Estimated by a model fitted to DFT

We ran ML-r2SCAN+rVV10 on P63/mmc Ti2InN(0001) on P63/mmc BN(0001) (remark: this method failed a lab check: work of separation) and found that its work of separation is 0.96 J/m².

We ran ML-r2SCAN+rVV10 on cubic Mg2Sn (111) with a hexagonal Tc (0001) overlayer (remark: this method failed a lab check: work of separation) and found that its work of separation is 2.26 J/m².

When Fd-3m YNi2(110) on Pnma Ru2Si(010) is calculated with ML-r2SCAN+rVV10, the work of separation is 4.14 J/m².

We ran ML-r2SCAN+rVV10 on tetragonal Bi2O2Se (101) with a tetragonal Ta2B (211) overlayer (remark: this method failed a lab check: work of separation) and found that its work of separation is 2.36 J/m².

We ran ML-r2SCAN+rVV10 on tetragonal MnIr (112) with a tetragonal WSi2 (001) overlayer and found that its work of separation is 4.11 J/m².

When α-Mg3Sb2 (01-11) with an orthorhombic ScGe (111) overlayer is calculated with ML-r2SCAN+rVV10 (remark: this method failed a lab check: work of separation), the work of separation is 0.79 J/m².

We ran ML-r2SCAN+rVV10 on antifluorite Na2O (111) with a tetragonal FePt (001) overlayer (remark: this method failed a lab check: work of separation) and found that its work of separation is 0.58 J/m².

We ran ML-r2SCAN+rVV10 on cubic GaAs (110) with a hexagonal Hf (0001) overlayer (remark: this method failed a lab check: work of separation) and found that its work of separation is 2.74 J/m².

We ran ML-r2SCAN+rVV10 on CsCl-type PrCd (111) with a fcc Ag (100) overlayer and found that its work of separation is 1.94 J/m².

When cubic BaMoO3 (100) with a cubic LuMg (100) overlayer is calculated with ML-r2SCAN+rVV10, the work of separation is 3.16 J/m².

When Cmc21 WP2(021) on I41/a BaWO4(112) is calculated with ML-r2SCAN+rVV10 (remark: this method failed a lab check: work of separation), the work of separation is 0.61 J/m².

We ran ML-r2SCAN+rVV10 on orthorhombic AlGaN2 (100) [wurtzite (11-20)] with an antifluorite Na2Te (110) overlayer and found that its work of separation is 0.49 J/m².